## elemental tin (Sn) in I4₁/amd, no. 141, dilute Hf solute
ML-r²SCAN results
heat of solution with respect to the pure elemental solute: 0.70 eV

## Rh2Sb on 3C-SiC(110)
ML-r2SCAN with HSE06 band edges results
remark: this method failed a lab check
Ec − EF at the interface: 0.71 eV

## C₁₂N₈P₄Zr₃ in Cmce, no. 64
ML-r²SCAN results
bulk modulus B: 55 GPa

## single-layer PtSe₂ contacted by Sn(101)
ML-r2SCAN+rVV10 results
work of separation without relaxation: 0.48 J/m2

## film of Pb₃Ir on amorphous Al₂O₃
ML-r²SCAN results
remark: a learned potential made the glass; this method failed a lab check
gate electrode EWF: 4.06 eV

## lanthanum oxytelluride (La₂O₂Te) in I4/mmm, no. 139, V_La center, under the most favorable growth conditions for the defect
ML-r2SCAN with HSE06 band edges results
remark: further charges may be stable
energy of defect formation with the Fermi level at the gap centre: 0.52 eV

## Au₂ZnZr₃ in C2/m, no. 12
ML-r²SCAN results
plasma frequency ωp: 2.83 eV

## monolayer WSe2 on NbSe2
ML-r2SCAN+rVV10 with HSE06 band edges results
remark: this method failed a lab check
Ec − EF at the interface: 1.85 eV

## CaSi on CdSe(10-10)
ML-r²SCAN results
interfacial energy: -1.59 J/m2

## AlCa₂GaN₂ in P4mm, no. 99, (110) facet
ML-r²SCAN results
E_vac − EF: 3.08 eV

## H₇TbTi₂ in Fm3̄m, no. 225
ML-r²SCAN results
remark: 4f levels left out
predicted E_gap: 0.00 eV

## CaO₆SbV in P3, no. 143
ML-r²SCAN results
me*: 2.49 m0

## KNbO3/PbGeO3 on BaHf0.25Ti0.75O3(001)
an ML model of a dielectric-dependent hybrid + spin-orbit coupling results
remark: this method failed a lab check
valence-band offset (first layer minus the second layer): -0.69 eV

## CoPd₂Si in F4̄3m, no. 216, (110) facet
ML-BEEF-vdW, on RPBE's structures results
adsorption energy ΔE_N calculated with the BEEF-vdW functional: 0.06 eV

## Zn₆₂Ge₂₈Sb₁₀ glass
ML-r2SCAN+rVV10 results
remark: a learned potential made the glass
gravimetric density: 6.12 g/cm³

## LiSbF6·3H2O in P63mc
ML-r2SCAN and r2SCAN+rVV10 results
static dielectric constant κ: 4.77